Estimated by a model fitted to DFT

1. 4H-silicon carbide, copper at an interstitial site paired with titanium substituting for silicon: surrogate HSE Eb for (Ti(Si)–Cu(i))[-] formed from Ti(Si)[0] + Cu(i)[-] (energy cost of separating the pair) 0.88 eV
2. monoclinic hafnium oxide (P21/c), iron at an interstitial site paired with tungsten substituting for hafnium: ML-HSE (remark: shallow levels aren't counted) (-/0) CTL above the VBM 4.66 eV